Estimates from a network trained on simulations for known or invented materials (not simulated directly).

[ML-HSE06 + spin-orbit coupling] Al0.4375Ga0.5625As/In0.3125Al0.6875As0.875P0.125 on InP(001) (remark: this method failed a lab check): electron barrier from the first layer into the second = 0.15 eV
[ML-HSE06 + spin-orbit coupling] GaAs/In0.3125Al0.375Ga0.3125As interface on a (001) GaAs substrate (remark: this method failed a lab check): electron barrier from the first layer into the second = 0.06 eV
[ML-HSE06 + spin-orbit coupling] GaAsSb (Sb content 87.5%)/In0.5Al0.5As0.5P0.5 interface on a (001) In0.5Ga0.5As substrate (remark: this method failed a lab check): electron barrier from the first layer into the second = -0.05 eV
[ML-HSE06 + spin-orbit coupling] InGaAs (In content 37.5%)/AlAs interface on a (001) GaSb substrate (remark: this method failed a lab check): electron barrier from the first layer into the second = 0.71 eV